Co7Nb22S44 (space group Pbam) by ML-r2SCAN → DOS at EF 0.232 per eV per atom
Be4Ga3O (space group I4/mmm) by ML-r2SCAN → DOS at EF 0.170 per eV per atom
Mg2TiMn4Ga (space group P4/mmm) by ML-r2SCAN → DOS at EF 0.530 per eV per atom
Yb2Ir2Sn (space group P4/mbm) by ML-r2SCAN → DOS at EF 1.36 per eV per atom
V3Ir2Pt (space group P4/mmm) by ML-r2SCAN → DOS at EF 0.82 per eV per atom
LaAu2InMg (space group P4/nmm) by ML-r2SCAN → DOS at EF 0.631 per eV per atom
YMgScSn2 (space group P3) by ML-r2SCAN → DOS at EF 0.256 per eV per atom
Te4Ti2V (space group R3m) by ML-r2SCAN → DOS at EF 0.304 per eV per atom
GeIr6V (space group P4/mmm) by ML-r2SCAN → DOS at EF 0.440 per eV per atom
Y2Ca3Al3Ge4 (space group P-62m) by ML-r2SCAN → DOS at EF 0.408 per eV per atom
Ge3Ni5 (space group Cmmm) by ML-r2SCAN → DOS at EF 0.504 per eV per atom
Ag4AlCaGaLa3Zn3 (space group P-1) by ML-r2SCAN → DOS at EF 0.572 per eV per atom
Er6In3Si8Y (space group P3221) by ML-r2SCAN → DOS at EF 0.348 per eV per atom
La6BiS4 (space group Cmcm) by ML-r2SCAN → DOS at EF 0.659 per eV per atom
AuCs2Hg (space group Amm2) by ML-r2SCAN → DOS at EF 0.622 per eV per atom
GeScTc (space group P-62m) by ML-r2SCAN → DOS at EF 0.485 per eV per atom
Al10Ru2Y (space group Cmcm) by ML-r2SCAN → DOS at EF 0.243 per eV per atom
CoGa2Hf2IrTa2 (space group P21/c) by ML-r2SCAN → DOS at EF 0.433 per eV per atom
Ba3ClMg2 (space group Cmcm) by ML-r2SCAN+rVV10 → DOS at EF 0.73 per eV per atom
Ag8Ga5In6Pd4 (space group C2/m) by ML-r2SCAN → DOS at EF 0.297 per eV per atom
AgAu5GaMn5Sc2 (space group I4/m) by ML-r2SCAN → DOS at EF 0.417 per eV per atom
Mg2AuGe5 (space group Pm) by ML-r2SCAN → DOS at EF 0.254 per eV per atom
C2Cr2Nb (space group Immm) by ML-r2SCAN → DOS at EF 0.467 per eV per atom
Pr4Ge10Te21 (space group C2/m) by ML-r2SCAN → DOS at EF 0.286 per eV per atom